Q: What does ML-r2SCAN give for tetragonal Na$_{2}$O$_{18}$Ta$_{6}$V (space group P42$_{1}$2, #90)?
A: The rigidity modulus is 98 GPa.

Q: What does ML-HSE06 give for the tetragonal AgAlBe$_{2}$Te$_{4}$ (1 0 2) surface (space group I$\bar{4}$2m, #121) (from the bulk band edges)?
A: The ionization energy is 5.58 eV.

Task: estimate the ML-r2SCAN+rVV10 with HSE06 band edges result for C on O's site in Sr5ZrTi4O15 (space group Pc) (remark: further charges may be stable).
Answer: (+1/0) charge transition level above the VBM 2.71 eV

Q: What does ML-r2SCAN give for AlH3 (space group Cmcm)?
A: The static k value is 7.5.

Q: What does ML-r2SCAN give for monoclinic FGeN (space group P2$_{1}$/c, #14)?
A: The static k value is 6.7.

Task: estimate the ML-r2SCAN result for K on 3C-SiC(001).
Answer: specific interfacial energy 1.87 J m⁻²

Q: What does ML-r2SCAN+U give for monoclinic Ag$_{2}$CoO$_{7}$V$_{2}$ (space group P2$_{1}$, #4) (remark: without LO-TO splitting)?
A: The highest phonon wavenumber at q = 0 (without LO–TO splitting) is 901 cm^-1.

Q: What does ML-r2SCAN+rVV10 give for PdS$_{2}$ monolayer/As (0001)?
A: The ideal work of separation (unrelaxed) is 0.28 J m⁻².

Q: What does ML-r2SCAN+rVV10 give for orthorhombic Al$_{15}$Bi$_{15}$O$_{45}$Pb (space group Amm2, #38)?
A: The predicted band-gap energy is 1.94 eV.

Q: What does ML-HSE06 give for NiZn2F9 (space group C2)?
A: The high-frequency dielectric constant is 3.46.

Task: estimate the ML-PBEsol result for the orthorhombic BaSrTl (2 1 0) surface (space group Pnma, #62).
Answer: vacuum work function 2.73 eV

Q: What does ML-r2SCAN+rVV10 with HSE06 band edges give for an interstitial H atom in orthorhombic CrMgS$_{4}$Sc (space group Imma, #74) (remark: further charges may be stable)?
A: The (+1/0) charge transition level above the VBM is 1.96 eV.

Task: estimate the ML model of the study of a defect (r2SCAN, against HSE06's band edges) result for Sb on the Sn site in orthorhombic Ge$_{3}$O$_{8}$Sn (space group Immm, #71) (remark: further charges may be stable).
Answer: energy of formation of the defect with the Fermi energy at the gap centre, in the growth limit that favours it -1.35 eV

Task: estimate the ML-r2SCAN+rVV10 with HSE06 band edges result for Hf (0001) on an orthorhombic perovskite-structured NaTaO$_{3}$ (001) substrate.
Answer: E$_{c}$ − E$_{F}$ at the interface -0.02 eV

Q: What does ML-r2SCAN with HSE06 band edges give for Cl on the O site in orthorhombic BaHLuO$_{7}$Sb$_{2}$ (space group Imma, #74) (growth conditions giving the lowest defect formation energy) (remark: further charges may be stable)?
A: The midgap formation energy is 2.15 eV.

Task: estimate the ML-r2SCAN result for rhombohedral CHf$_{3}$KN$_{4}$Sc (space group R3m, #160).
Answer: Tr(κ$_{L}$)/3 of the isotopically pure material at room temperature (BTE, r2SCAN functional) 14.3 W/(m·K)